Approximate values: calculated results with some random noise added.

For Mo2C(110) (ζ-Fe2N structure) with a Re(0001) overlayer, the approximate r²SCAN+rVV10 separation work is 4.4 J m⁻².
If you need the (0 1 0) in-plane migration barrier (upper bound) for Al migration by the vacancy mechanism in HfO2 (Pca21, polar orthorhombic, on Hf's site, paired with a vacancy of Hf, charge -5) (remark: The guest and the vacancy have formal charges of one sign, so they may repel, and be kept together only by the definition), approximate DFT-r2SCAN gives about 1.86 eV.
For Mg on Al's site next to Zr on Al's site in wurtzite AlN (P63mc), the binding energy Eb for neutral defects (positive means attraction) at the approximate DFT-HSE06 level of theory is about 4.17 eV.
With the approximate DFT-r2SCAN functional, the GB segregation energy at the energetically preferred site for O in Au at 550 K works out to -0.7 eV.
For Al on Ga's site next to Be on Ga's site in wurtzite GaN (P63mc), the approximate DFT-HSE06 binding energy Eb for neutral defects (positive means attraction) is -0.14 eV.
With approximate DFT-r2SCAN, the E_f^vac for Ru migration by the vacancy mechanism in Al (Fm-3m, fcc, on Al's site, paired with a vacancy of Al) is about 0.9 eV.
What does approximate r²SCAN (VASP) give for the segregation energy per point defect of a Σ9(221) grain boundary in Co with N at interstitial site 1? about -0.3 eV.
System: a Σ13(510) grain boundary in Ir, second form, with Cl in hole 1 and Cl for its roomy atom; functional: approximate DFT-r2SCAN; segregation energy per point defect: about -4.10 eV.
The entry for P on Si's site in HfSiO4 (I41/amd) records the approximate DFT-HSE06 metastable trap depth Ec − Et (0/+) as about 0.60 eV.
In approximate HSE06 with spin–orbit coupling, the band offset VBM(AlAs) − VBM(Al0.5Ga0.5As0.6875P0.3125) associated with AlAs/Al0.5Ga0.5As0.6875P0.3125 on GaAs(001) is -0.18 eV.
Approximate DFT-HSE06 predicts the transfer energy from bulk Si to bulk Si0.5Ge0.5 for Ga in place of Ge or Si at the interface of Si0.5Ge0.5 on Si(110) (1.19×10¹⁴ per cm²) (remark: the alloy is an ordered stand-in) to be about -0.39 eV.
Applied to Zr-terminated CaZrO3(010) (orthorhombic perovskite structure) with a NiAl(110) overlayer, approximate r²SCAN+rVV10 with HSE06 band edges gives the electron barrier height as about 1.80 eV.
The approximate DFT-HSE06 metastable trap depth Ec − Et (3-/2-) for a defect pair of a Li-for-Ga substitution and a Li-for-Ga substitution in wurtzite gallium nitride (No. 186) is about 1.4 eV.
Approximate r²SCAN+rVV10 work per unit area to rigidly separate the interface for ML SnSe in contact with In(001): 0.79 J m⁻².
